# A fitted model's guesses for known or invented materials (not calculations)

When In₂MoF₆ (space group P-1) is calculated with ML-r²SCAN+U, the ΔEf is -2.46 eV atom⁻¹.
When LiOsIr₂ (space group Imm2) is calculated with ML-r2SCAN meta-GGA, the incompressibility is 264 GPa.
When amorphous Al65Hf28La7 oxide is calculated with ML-r2SCAN meta-GGA (remark: a learned potential made the glass), the zero-frequency dielectric constant is 12.8.
We ran ML-r2SCAN meta-GGA on the (116) face of NaVSe₂ (space group I4₁/amd) and found that its vacuum work function is 4.34 eV.
We ran ML-r²SCAN+rVV10 on RuAl(110) deposited on Sn-ended Ti₂SnC(0001) (211 MAX type) (remark: this method failed a lab check) and found that its interfacial cleavage energy is 3.11 J m⁻².
We ran ML-DD-RSH-CAM on an arsenic substitutional on sulfur (AsS) in zirconium trisulphide (ZrS₃) (space group Cmcm) (remark: further charges may be stable) and found that its ε(0/-) − Ev is 1.44 eV.
We ran ML-r²SCAN+rVV10 with HSE06 band edges on a tetragonal Si₃Ge(112) [diamond structure (110)]/perovskite LaRhO₃(100) heterostructure, fit 3 and found that its valence band offset Ev(film) − Ev(substrate) is 1.21 eV.
We ran ML-HSE06 + SOC on CdSe0.375Te0.625/InSb on MgTe(110) (remark: this method failed a lab check) and found that its conduction band offset Ec(second layer) − Ec(first layer) is -0.01 eV.
When 56ZrO₂·31TiO₂·13GeO₂ glass is calculated with ML-r²SCAN+rVV10 (remark: a learned potential made the glass), the formation energy is -3.30 eV atom⁻¹.
When the Zr₃In/BeTe(001) metal-semiconductor junction is calculated with ML-r²SCAN with HSE06 band edges (remark: this method failed a lab check), the n-type Schottky barrier height is 1.58 eV.
We ran ML-r2SCAN meta-GGA on FeZn₆V₅ (space group Cmmm) and found that its incompressibility is 120 GPa.
We ran ML-r²SCAN+rVV10 with HSE06 band edges on cubic LaSn₃(100) on top of rock-salt MgO(100), fit 2 (remark: this method failed a lab check) and found that its n-type Schottky barrier height is 2.88 eV.